Predictions of a model fitted to DFT for possibly hypothetical materials (not calculations)

formula & symmetry & functional & remark & result \\
\hline
interface of Ba$_{0.5}$Sr$_{0.5}$Hf$_{0.25}$Sn$_{0.75}$O$_{3}$ with BiLu$_{0.5}$Sc$_{0.5}$O$_{3}$ on Ba$_{0.5}$Sr$_{0.5}$Zr$_{0.25}$Ti$_{0.75}$O$_{3}$(001) & - & an ML model of a dielectric-dependent hybrid with spin–orbit coupling & this method failed a lab check & E$_{c}$(second layer) - E$_{c}$(first layer) 0.09 eV \\
Au$_{2}$Ga/H-terminated diamond (111) Schottky junction & - & ML-DFT-r2SCAN & - & γ$_{int}$ -0.60 J m⁻² \\
LiSi$_{3}$BO$_{8}$ & No. 1 & ML-DFT-r2SCAN & without LO-TO splitting & ω$_{max}$(Γ) 1230 cm^-1 \\
BaAg$_{3}$F$_{12}$ & No. 167 & ML-DFT-r2SCAN & - & predicted band gap 0.00 eV \\
Si–N–H glass (29 at.% Si, 63 at.% N and 8 at.% H, mass density 2.869 g cm⁻³) & - & ML-DFT-r2SCAN & a learned potential made the glass & zero-frequency dielectric constant 7.5 \\
Mg3OsO6 & Ia-3 & ML-DFT-r2SCAN & - & ΔH$_{f}$ -2.18 eV/atom \\
interface of β-Ga$_{0.5}$Al$_{1.5}$O$_{3}$ with β-AlGa$_{0.75}$In$_{0.25}$O$_{3}$ on β-Ga$_{2}$O$_{3}$(001) & - & an ML model of a dielectric-dependent hybrid with spin–orbit coupling & this method failed a lab check & E$_{c}$(second layer) - E$_{c}$(first layer) -0.73 eV \\
Ni3SnS5 & P-1 & ML-r²SCAN+rVV10 & - & ΔH$_{f}$ -0.45 eV/atom \\